Machine-learning estimates, not calculations

trigonal HfTe2(0001) grown on tetragonal Nb21S8(110) was studied in ML-r²SCAN+rVV10, where its W_sep equals 1.6 J m⁻².

P-3m1 Ti2O(10-10) on P4/mmm CoPt(100) was studied in ML-r²SCAN+rVV10, where its W_sep equals 5.07 J m⁻².

hexagonal Ru(0001) grown on trigonal MgCl2(0001) was studied in ML-r²SCAN+rVV10 (remark: this method failed a lab check: work of separation), where its W_sep equals 0.27 J m⁻².

cubic MgPd(110) grown on hexagonal LiO(10-12) was studied in ML-r²SCAN+rVV10 (remark: this method failed a lab check: work of separation), where its W_sep equals 3.64 J m⁻².

tetragonal NbP(101) grown on tetragonal FePt(001) was studied in ML-r²SCAN+rVV10, where its W_sep equals 4.23 J m⁻².

L12 VRh3(100) grown on rhombohedral Ni3S2(10-11) was studied in ML-r²SCAN+rVV10, where its W_sep equals 3.31 J m⁻².

Within ML-r²SCAN+rVV10, RuAl(110) on BaSO4(100) (baryte structure) (remark: this method failed a lab check: a work of adhesion's change between two substrates) is found to have a W_sep of 0.59 J m⁻².

orthorhombic Ru2Si(010) grown on orthorhombic antiperovskite Sr3SiO(100) was studied in ML-r²SCAN+rVV10 (remark: this method failed a lab check: work of separation), where its W_sep equals 1.59 J m⁻².

Within ML-r²SCAN+rVV10, Zr(0001) on LaAlO3(11−20) (rhombohedral perovskite structure) (remark: this method failed a lab check: a work of adhesion's change between two substrates) is found to have a W_sep of 2.29 J m⁻².

Within ML-r²SCAN+rVV10, Pd(111) on HfO2(001) (tetragonal zirconia structure) (remark: this method failed a lab check: a work of adhesion's change between two substrates) is found to have a W_sep of 1.32 J m⁻².

hexagonal AuSn(0001) grown on CrB-type NiB(111) was studied in ML-r²SCAN+rVV10, where its W_sep equals 2.11 J m⁻².

Within ML-r²SCAN+rVV10, cubic InP(100) grown on rhombohedral CuInO2(11-20) is found to have a W_sep of 1.24 J m⁻².